Calculated results with some random noise added

compound; symmetry; case; method; migration barrier (in all three dimensions) [eV]
GaAs; F-43m; Ti on Ga moving with a neighbouring V_Ga with charge -2, zinc-blende; approximate r2SCAN; 1.72